None of the values below was calculated or measured; each is a machine-learned estimate of what the named method would yield. Some random noise has been added.

The ML-predicted HSE06 prediction for the pair binding strength (energy by which the neutral pair lies below its separate neutral constituents) of interstitial Ti adjacent to the As_Te substitutional defect in zinc-blende CdTe is about 2.50 eV.
The predicted association energy (energy released on pairing, with all species neutral) for Ta at an interstitial site directly beside an extra Ag atom between lattice sites in InGaZnO4 (P2/m), using ML-predicted HSE06, is about -0.02 eV.
The table lists the ML-predicted HSE06 neutral-pair binding energy for the nearest-neighbour configuration of the Co interstitial and one Si atom in place of a host Zr atom in ZrO2 as 1.8 eV.
Entry for a single Cr interstitial paired with one Bi atom in place of a host O atom at nearest-neighbour distance in zircon, ZrSiO4 (remark: all defects neutral): ML-predicted HSE06 defect-pair binding energy = 3.3 eV.
Entry for the 1NN complex of one vanadium atom in an interstitial position with Ba on the Si sublattice in hafnon, HfSiO4: ML-predicted HSE06 neutral-pair binding energy = 7.7 eV.
The short answer is that the ML-predicted HSE06 defect binding energy (pair and separate parts all uncharged, positive means bound) for the F-on-O substitution in the first coordination shell of the Zn interstitial in BeO is about -0.38 eV.
Q: What is the ML-predicted HSE06 pair binding strength (energy by which the neutral pair lies below its separate neutral constituents) for SiC (F-43m) containing Sb occupying one Si site and an interstitial Ag atom as nearest neighbours? A: 0.3 eV.
In ML-predicted HSE06, the neutral binding energy (referenced to the two isolated neutral defects, positive if pairing is favoured) associated with Cr at a site normally held by Zn and interstitial Sc in adjacent positions in the wurtzite ZnO lattice is 0.3 eV.
Modelling one Y atom in place of a host Si atom with a vacant Si site as its nearest neighbour in α-quartz SiO2 with ML-predicted HSE06, one finds that the pair dissociation energy (energy needed to split the neutral pair into isolated neutral defects) is about 3.29 eV.
The entry for La substituting for Mo as a nearest neighbour of Cl at a site normally held by Se in monolayer MoSe2 records the ML-predicted HSE06 complex binding energy (sum of the two neutral formation energies minus that of the neutral pair) as 2.4 eV.
The predicted binding energy for the As_Si substitutional defect and a single Pt interstitial in adjacent positions in the Si2N2O lattice (remark: all defects neutral), using ML-predicted HSE06, is about 2.4 eV.
The short answer is that the ML-predicted HSE06 pair binding strength (energy by which the neutral pair lies below its separate neutral constituents) for Cr at a site normally held by Be as a nearest neighbour of Br occupying one O site in BeO (P63mc) is 0.5 eV.
[ML-predicted HSE06] The association energy (energy released on pairing, with all species neutral) for C at a site normally held by Ti in the first coordination shell of substitutional Ru on the Sr site in tetragonal SrTiO3 is 0.9 eV.
The entry for the nearest-neighbour pair of a single Cl interstitial and the Al vacancy in AlN (remark: all defects neutral) records the ML-predicted HSE06 defect-defect binding energy as 5.7 eV.
What does ML-predicted HSE06 give for the binding energy (energy released when two neutral defects form a neutral pair) of Ga2O3 (C2/m) with Na substituting for Ga sitting right next to a single Pd interstitial? 4.7 eV.
If you need the complex binding energy (sum of the two neutral formation energies minus that of the neutral pair) for Cl on the Se sublattice directly beside substitutional Si on the Se site in ZnSe (F-43m), ML-predicted HSE06 gives about 1.9 eV.
